Surrogate-model predictions

compound; symmetry; case; theory; binding energy (energy cost of separating the pair) for Y_Zr′ + O_i^× → (Y_Zr–O_i)′ [eV]
HfZrO4; Pc; Y on Zr's site next to interstitial O, an ordered alloy; ML-predicted HSE06; 0.27